Machine-learning estimates (not first-principles results)

Ba3BeAs2O9 in Pmna
functional: ML-r2SCAN
ε_s: 11.7

Rb3Ba2NpS6 in C2/m
functional: ML-r2SCAN
ε_s: 10.7

NbFeSi4 in P3m1
functional: ML-r2SCAN, quasi-harmonic to first order
r²SCAN orientation-averaged coefficient of linear thermal expansion at room temperature: 7.6 ×10⁻⁶ K⁻¹

TaO2 (100)/hexagonal GaN (10-10) interface
functional: ML-r2SCAN+rVV10
remark: this method failed a lab check
separation work: 1.61 J m-2